Machine-learning estimates, not calculations

bixbyite In2O3, gallium dopant on an indium site complexed with a lithium dopant on an indium site (GaIn–LiIn) by estimated HSE06 hybrid DFT → binding energy E_b for Ga_{In}⁰ + Li_{In}⁻ ⇌ (Ga_{In}–Li_{In})⁻ (positive if bound) 0.25 eV
rhombohedral perovskite LaAlO3, silicon dopant on a lanthanum site complexed with a lithium interstitial (Si_{La}–Li_{i}) by ML-HSE06 hybrid DFT → binding energy E_b for Si_{La}⁻ + Li_{i}⁺ ⇌ (Si_{La}–Li_{i})⁰ (positive if bound) 0.93 eV